# Machine-learning estimates for materials that may not exist (not first-principles results)

formula & symmetry & case & theory & remark & result \\
\hline
face-centered cubic platinum & - & dilute Se impurity & ML-r2SCAN & - & heat of solution with respect to the pure elemental solute 1.38 eV \\
DyTa3Se6 & P6322 & (0001) surface & ML-r2SCAN+rVV10 & - & specific surface energy 1.09 J m⁻² \\
aluminum germanide Al21Ge8 & I41/a, no. 88 & Ge–Al exchange defect, charge: 0 & ML-r2SCAN & - & E_f (close antisite pair) 0.29 eV \\
NiSi3/a-ZrO2 stack, with 7 O/nm² at the interface & - & - & ML-r2SCAN & a learned potential made the glass & ideal work of separation with unrelaxed surfaces 3.08 J m⁻² \\
indium bismuth platinum selenide In3Bi3PtSe11 & P-1, no. 2 & (100) face, from the bulk band edges & ML-r2SCAN+rVV10 & - & ionization potential 5.55 eV \\
Sr2GaSn2 & C2/m & - & ML-r2SCAN & - & predicted E_g 0.00 eV \\
CrSi2-type NbGe2(10-10)/half-Heusler ThNiSn(110) stack, lattice match 3 & - & - & ML-r2SCAN+rVV10 & this method failed a lab check & work of separation 2.63 J m⁻² \\
Ra12SiPb3O20 & I4/mcm, no. 140 & - & ML-r2SCAN & - & predicted E_g 1.38 eV \\
Rb3Au3Mg4 & P-3m1 & (10-13) surface & ML-r2SCAN & - & work function 2.46 eV \\
DyMnB & P4/nmm & (103) surface & ML-r2SCAN+rVV10 & - & specific surface energy 1.72 J m⁻² \\
intermetallic Zn5Ta2 & Ibam, no. 72 & - & ML-r2SCAN & - & plasma frequency 4.10 eV \\
Y2O2S & C2/m & - & ML-r2SCAN+rVV10 & - & E_f -3.51 eV per atom \\
Na2HTeSO5F3 & P21/c, no. 14 & - & ML-r2SCAN & - & effective mass of holes 14.0 m_e \\
intermetallic Nb3Au & Fm-3m, no. 225 & (331) face & ML-r2SCAN & - & work function 4.17 eV \\
Pd8Sc2Mg & C2/m & (51-1) surface & ML-r2SCAN & - & work function 4.39 eV \\
ScZnTi(AsO4)3 & R3, no. 146 & neutral oxygen vacancy (V_{O}), O-rich regime & ML-r2SCAN & - & defect formation enthalpy ΔH_f 2.18 eV \\
amorphous germanium-selenium (26 at.% Ge and 74 at.% Se) & - & - & an ML model of a learned potential & - & density ρ 3.88 g/cm^3 \\
Hf8Zr7TiAs16 & P-62m & - & ML-r2SCAN & - & room-temperature resistivity 53 μΩ·cm \\
cesium silver oxide CsAgO & I4/mmm, no. 139 & strontium-for-silver substitution (Sr_{Ag}), in the growth limit that most favours this defect & ML-r2SCAN+rVV10 with HSE06 band edges & further charges may be stable & midgap formation energy 2.54 eV \\
S4Au5Zn & R-3, no. 148 & - & ML-r2SCAN & - & plasma frequency 2.35 eV \\
CaLaNi2Ge2 & P-3m1 & (10-10) surface & ML-r2SCAN & - & specific surface energy 1.39 J m⁻² \\
In2CrWO8 & Cmmm & - & ML-r2SCAN+U, with HSE06's ε∞ & - & static dielectric constant ε_0 37.7 \\
B3 BeTe(110)/orthorhombic OsAs2(101) & - & - & ML-r2SCAN+rVV10 with HSE06 band edges & - & valence band offset (BeTe relative to OsAs2) -0.34 eV \\
Sr2Mg3Al & P63/mmc & (10-10) surface & ML-r2SCAN & - & work function 2.68 eV \\